Surrogate-model predictions

Crystal & Method & Remark & Work of separation [J/m²] \\
\hline
Cmcm ScSi(010) on Fm-3m Ag(110) & ML-predicted r2SCAN+rVV10 & - & 2.31 \\
rhombohedral ZrCl2(0001) on InSe(0001) [P-6m2] & ML-predicted r2SCAN+rVV10 & - & 0.22 \\
I41md NbAs(103) on F-43m GaAs(110) & ML-predicted r2SCAN+rVV10 & this method failed a lab check: work of separation & 0.82 \\
Cmcm Pd3Te2(010) on Fm-3m YP(100) & ML-predicted r2SCAN+rVV10 & - & 1.59 \\
Fm-3m Co2MnGa(110) on I41/amd Sn(101) & ML-predicted r2SCAN+rVV10 & - & 2.33 \\
Pm-3m RuAl(100) on P42/mnm RuO2(110) & ML-predicted r2SCAN+rVV10 & - & 3.3 \\
orthorhombic Mg2SiO4(101) on hexagonal YCuO2(11-20) & ML-predicted r2SCAN+rVV10 & - & 2.07 \\
Fm-3m NbN(100) on P63/mmc Ti3Al(10-10) & ML-predicted r2SCAN+rVV10 & - & 3.44 \\
cubic ScPt3(111) on L12 HfIr3(111) & ML-predicted r2SCAN+rVV10 & - & 5.37 \\
fcc Pd(100) on cubic RhSi(110) & ML-predicted r2SCAN+rVV10 & - & 3.87 \\
AlB2-type ThNi2(0001) on fcc Co(111) & ML-predicted r2SCAN+rVV10 & - & 3.94 \\
orthorhombic PdSi(011) on anti-ThCr2Si2-type Gd2BiO2(101) & ML-predicted r2SCAN+rVV10 & - & 1.59 \\
B2 VTc(110) on cubic ScAl3(110) & ML-predicted r2SCAN+rVV10 & - & 4.19 \\
fcc Pt(111) on tetragonal VNi3(001) & ML-predicted r2SCAN+rVV10 & - & 5.84 \\
orthorhombic Nb2C(100) on pyrite-type PdAs2(100) & ML-predicted r2SCAN+rVV10 & - & 3.04 \\
Ce(111) coating on CoSi(110) & ML-predicted r2SCAN+rVV10 & this method has passed no lab check, and failed one on pairs that react & 3.2 \\
rhombohedral YOF(01-12) on cubic RuSi(100) & ML-predicted r2SCAN+rVV10 & - & 1.19 \\
orthorhombic NbB(010) on tetragonal TaTe4(110) & ML-predicted r2SCAN+rVV10 & - & 2.43 \\
hexagonal Hf(10-10) on NaTl-type LiGa(100) & ML-predicted r2SCAN+rVV10 & - & 2.47 \\
hexagonal Pt2Ge(10-10) on γ-Sr2GeSe4(010) & ML-predicted r2SCAN+rVV10 & this method failed a lab check: work of separation & 1.03 \\
orthorhombic Ir2Si(010) on tetragonal ZrO2(001) & ML-predicted r2SCAN+rVV10 & this method failed a lab check: work of separation & 1.39 \\
cubic MgPd(100) on chalcopyrite AgAlTe2(110) & ML-predicted r2SCAN+rVV10 & this method failed a lab check: work of separation & 1.74 \\
tetragonal Ba2OTe(001) on rhombohedral AgScO2(01-12) & ML-predicted r2SCAN+rVV10 & - & 0.5 \\
D022 NbGa3(101) on orthorhombic SrSn(010) & ML-predicted r2SCAN+rVV10 & - & 1.29 \\